Task: estimate the ML-r²SCAN+rVV10 result for trigonal La<sub>2</sub>O<sub>2</sub>S (0001) deposited on rhombohedral Al<sub>2</sub>O<sub>3</sub> (01-12), coincidence cell 2 (remark: this method failed a lab check).
Answer: work of separation 1.54 J/m²

Q: What does ML-r²SCAN give for tetragonal Rb<sub>3</sub>TiF<sub>7</sub> (P4/mbm, No. 127)?
A: The bulk modulus is 30.5 GPa.

Task: estimate the ML-PBEsol + spin-orbit coupling result for tetragonal Ti<sub>2</sub>Ge (I4/mcm, No. 140).
Answer: phonon-limited resistivity at 300 K 31.4 μΩ cm

Q: What does ML-r²SCAN+rVV10 give for the (213) surface of Sr2Ca2Bi2Se (I4/mmm)?
A: The ionization energy is 3.36 eV.

Task: estimate the ML-r²SCAN result for orthorhombic SrMnN<sub>3</sub> (Cmcm, No. 63).
Answer: plasma frequency 1.82 eV

Task: estimate the ML-r²SCAN+rVV10 result for monolayer SnSe on Nb(110).
Answer: unrelaxed work of separation 4.10 J/m²

Q: What does ML-r²SCAN+rVV10 give for amorphous Al55Hf45 oxynitride with 50% N (remark: a learned potential made the glass)?
A: The formation energy is -2.43 eV/atom.

Task: estimate the ML-r²SCAN+rVV10 result for Cu (001)/CaTiO<sub>3</sub> (001) (remark: this method failed a lab check).
Answer: work of separation 1.05 J/m²

Task: estimate the ML-r²SCAN on a learned potential's paths result for O vacancy diffusion in orthorhombic Ga<sub>2</sub>UO<sub>6</sub> (Aea2, No. 41) (ion charge: -2, path: the easiest).
Answer: migration barrier 0.62 eV

Task: estimate the ML-r²SCAN result for a-Ni–Co–B (45 at.% Ni, 37 at.% Co and 18 at.% B) (remark: a learned potential made the glass).
Answer: formation energy 0.02 eV/atom

Task: estimate the ML-r²SCAN result for monoclinic CuAlSeTe (Cc, No. 9) (for T = 300 K).
Answer: isotopically pure lattice thermal conductivity 7.2 W/(m K)

Task: estimate the ML-RPBE result for the (001) surface of Sc6Co5Pt (Cmmm).
Answer: adsorption energy of H by RPBE -0.81 eV

Task: estimate the ML-r²SCAN result for a (111)-oriented cubic Ta<sub>42</sub>VAgPd<sub>13</sub>Rh<sub>7</sub> surface (Pm-3, No. 200).
Answer: work function 4.05 eV

Q: What does ML-r²SCAN+rVV10 give for monoclinic Y<sub>9</sub>H<sub>15</sub>C<sub>4</sub>S<sub>2</sub>Br<sub>4</sub>O<sub>2</sub> (C2/c, No. 15)?
A: The hole mass is 3.9 m_e.

Q: What does ML-r²SCAN give for a (100)-oriented cubic V<sub>2</sub>Rh surface (Fd-3m, No. 227)?
A: The surface energy is 2.88 J/m2.

Q: What does ML-r²SCAN give for Si as a dilute alloying solute in hexagonal hafnium (P6<sub>3</sub>/mmc, No. 194)?
A: The heat of solution from its element is -0.59 eV.